1L MoSe₂/VS₂ by ML-r2SCAN+rVV10 with HSE06 band edges (remark: this method failed a lab check) → electron barrier 1.51 eV
Na2LaSbS4 [C2] by ML-r2SCAN+rVV10 → mean electron effective mass 0.50 m_e
HgSe(100) slab [F4̄3m] by ML-r2SCAN meta-GGA → adsorption energy of HCOO by r2SCAN 0.21 eV
body-centered cubic W, dilute Ge impurity by ML-r2SCAN meta-GGA → heat of solution from its element 1.20 eV
TaV₂/InP(100) Schottky contact by ML-r2SCAN meta-GGA → interface energy -0.38 J/m²
GeS [Pnma], fluorine dopant on a sulfur site, growth conditions giving the lowest defect formation energy by ML-r2SCAN+rVV10 with HSE06 band edges (remark: further charges may be stable) → formation energy with Fermi level in mid gap 1.28 eV
Li₂Mo₃S₄ [P1̄] by ML-r2SCAN meta-GGA → estimated band gap 1.60 eV
Fe₈Cu₄Se₉S₃ [Imm2] by ML-HSE06+D3 → formation energy -0.43 eV/atom
Si₁₋ₓGeₓ (x = 0.96875)/InₓGa₁₋ₓAs (x = 0.25) heterojunction, pseudomorphic on AlAs(001) by ML-HSE06 + SOC (remark: this method failed a lab check) → hole barrier from the first layer into the second 0.46 eV
CoScZrO₅ [P4mm], zirconium vacancy (Va_{Zr}) diffusion, ion charge: 2, path: the easiest by ML-HSE06 on a learned potential's paths → migration barrier 2.32 eV
I4/mcm RbN3(112) on Fddd SrN6(011) by ML-r2SCAN+rVV10 with HSE06 band edges → valence offset (film less substrate) 0.40 eV
crystalline MoNbC₂/a-ZrO₂ gate stack, with 7 O/nm² at the interface by ML-r2SCAN meta-GGA (remark: a learned potential made the glass) → unrelaxed work of separation 2.67 J/m²